ML estimates for possibly hypothetical materials (not simulated directly)

C7H5F2NO in P2_1
functional: ML-r²SCAN+rVV10
mean electron effective mass: 5.3 electron masses

SrZrTeO6 in Pnma
functional: ML-r²SCAN
mean electron effective mass: 0.78 electron masses

FrFeW2O8 in P-3m1
functional: ML-r²SCAN+U
mean electron effective mass: 5.1 electron masses

Na2GeOS2 in Cmc21
functional: ML-HSE06 with spin-orbit coupling where it matters, over all directions
mean electron effective mass: 0.42 electron masses

Cu16H14N2OS2 in C2
functional: ML-r²SCAN+rVV10
mean electron effective mass: 0.68 electron masses

Na3DyCl6 in I41/a
functional: ML-r²SCAN+rVV10
mean electron effective mass: 6.3 electron masses

BaLa2Zn2Te4S2 in P3
functional: ML-r²SCAN
mean electron effective mass: 0.55 electron masses

SbScF6 in R-3m
functional: ML-r²SCAN+U
mean electron effective mass: 1.35 electron masses

NaLi2Bi3S6 in C2/m
functional: ML-r²SCAN
mean electron effective mass: 0.34 electron masses

Rb7Mn2I11 in C2/c
functional: ML-r²SCAN+U+rVV10
mean electron effective mass: 1.23 electron masses

Rb2GeF4 in Cmcm
functional: ML-r²SCAN
mean electron effective mass: 0.94 electron masses

orthorhombic La2TiO5
functional: ML-r²SCAN
mean electron effective mass: 3.1 electron masses

ZrV8P2O19 in P2_1
functional: ML-r²SCAN+U
mean electron effective mass: 13.6 electron masses

Sc3O4F in Cc
functional: ML-r²SCAN
mean electron effective mass: 2.76 electron masses

Pr3PuTiO10 in I-43m
functional: ML-r²SCAN
mean electron effective mass: 12.6 electron masses

CsCuInP6O18 in P-1
functional: ML-r²SCAN+U
mean electron effective mass: 35 electron masses

Na2Li3AgRu3Br18 in P-31c
functional: ML-r²SCAN+rVV10
mean electron effective mass: 8.9 electron masses

Cs2Mg2S3 in C2/m
functional: ML-r²SCAN+rVV10
mean electron effective mass: 0.35 electron masses

Cu2ZnF8 in P2_1/c
functional: ML-r²SCAN
mean electron effective mass: 2.71 electron masses

K3Y2BiSe6 in C2/m
functional: ML-r²SCAN+rVV10
mean electron effective mass: 0.89 electron masses

Ba2BiTaS6 in C2/m
functional: ML-r²SCAN+rVV10
mean electron effective mass: 0.35 electron masses

ordered K2BaGaCuSi1.5Ge1.5 in C2/c
functional: ML-r²SCAN
mean electron effective mass: 0.65 electron masses

Bi4FeOS6 in Cm
functional: ML-r²SCAN
mean electron effective mass: 0.42 electron masses

Li2W(PO4)2 in P2_1/c
functional: ML-r²SCAN+U
mean electron effective mass: 11.3 electron masses

HoAl3C3 in P63/mmc
functional: ML-r²SCAN
mean electron effective mass: 0.31 electron masses

C10H10Fe3N4O12 in P2_1/c
functional: ML-r²SCAN+rVV10
mean electron effective mass: 8.4 electron masses

Tl3LaSc2O6 in C2/m
functional: ML-r²SCAN+rVV10
mean electron effective mass: 0.45 electron masses

SrAlGaO4 in Cc
functional: ML-r²SCAN
mean electron effective mass: 0.42 electron masses

YScS2Br2 in Pmm2
functional: ML-r²SCAN+rVV10
mean electron effective mass: 1.54 electron masses

Cu5Al5SiO12 in Pm
functional: ML-r²SCAN+U
mean electron effective mass: 0.73 electron masses

Mn4OF6 in P4_2/nmc
functional: ML-r²SCAN+U
mean electron effective mass: 0.49 electron masses

SrTiV2O8 in C2/m
functional: ML-r²SCAN
mean electron effective mass: 1.36 electron masses